# Surrogate-model predictions for real and hypothetical materials

## amorphous Si60Ta29Ti11 oxynitride with 25% N
ML-r2SCAN results
remark: a learned potential made the glass
ΔE_f: -2.39 eV per atom

## amorphous Si0.53Ta0.44Y0.03O2.21
ML-r2SCAN results
remark: a learned potential made the glass
ΔE_f: -2.95 eV per atom